Neural-network predictions for known or invented materials.

According to ML-r²SCAN+rVV10, amorphous hafnium silicon boron oxynitride (Si/(Hf+Si+B) = 0.43, B/(Hf+Si+B) = 0.09, N/(N+O) = 0.34) (remark: a learned potential made the glass) has a formation energy of -2.56 eV per atom.
According to ML-r²SCAN+rVV10, Sr3MgTe4 (strontium magnesium telluride) (R-3m) has a formation energy from the elements of -1.74 eV per atom.
At the ML-r²SCAN+D4 level, SmSbS3 (P21/c) shows a formation energy from the elements of -1.33 eV per atom.
At the ML-r²SCAN level, Rb2Li14Pb3O14 (Immm) shows a total (electronic + ionic) dielectric constant of 12.1.